Rough figures, taken from calculations and perturbed at random

[approximate hybrid DFT (HSE06)] quartz (silicon dioxide) [P3_221], complex formed by a S dopant on an O site and an interstitial Na atom (remark: S_O–Na_i(+3) may not be converged; the host may rearrange around S_O–Na_i(+3); S_O(+2) may not be converged; the host may rearrange around S_O(+2)): Eb (S_O^2+ + Na_i^+ → (S_O-Na_i)^3+, positive if bound) = -1.99 eV
[approximate hybrid DFT (HSE06)] HfO2 [Pca21], Ta on Hf's site next to Y on Hf's site (remark: some electrons of Ta_Hf–Y_Hf(-4) may be the host's own; some electrons of Ta_Hf(-3) may be the host's own): Eb (Ta_Hf^3- + Y_Hf^- → (Ta_Hf-Y_Hf)^4-, positive if bound) = -0.62 eV
[approximate hybrid DFT (HSE06)] monoclinic gallium(III) oxide, complex formed by a Hf dopant on a Ga site and an O interstitial: Eb (Hf_Ga^+ + O_i^+ → (Hf_Ga-O_i)^2+, positive if bound) = -0.32 eV
[approximate hybrid DFT (HSE06)] wurtzite GaN [P63mc], Fe on Ga's site next to interstitial F (remark: Fe_Ga–F_i can rearrange into a lower defect; F_i can rearrange into a lower defect): Eb (Fe_Ga^0 + F_i^- → (Fe_Ga-F_i)^-, positive if bound) = 0.22 eV
[approximate hybrid DFT (HSE06)] 4H-silicon carbide [P6_3mc], complex formed by a F dopant on a C site and a missing C atom: Eb (F_C^+ + V_C^0 → (F_C-V_C)^+, positive if bound) = 1.68 eV
[approximate hybrid DFT (HSE06)] corundum (aluminum oxide), complex formed by a Ge dopant on an Al site and a missing O atom (remark: Ge_Al–v_O can rearrange into a lower defect): Eb (Ge_Al^2- + V_O^0 → (Ge_Al-V_O)^2-, positive if bound) = 2.78 eV
[approximate hybrid DFT (HSE06)] HfZrO4 [Pc], Sr on Hf's site next to Y on Zr's site, an ordered alloy: Eb (n-type limit, EF = Ec, positive if bound) = -0.66 eV
[approximate hybrid DFT (HSE06)] wurtzite AlN [P63mc], Ca on Al's site next to a vacancy of Al (remark: Ca_Al–v_Al can rearrange into a lower defect; v_Al can rearrange into a lower defect): Eb (Ca_Al^- + V_Al^- → (Ca_Al-V_Al)^2-, positive if bound) = -0.43 eV
[approximate hybrid DFT (HSE06)] cubic yttria [Ia-3], complex formed by a Hf dopant on an Y site and a missing O atom: Eb (Hf_Y^+ + V_O^2+ → (Hf_Y-V_O)^3+, positive if bound) = -0.44 eV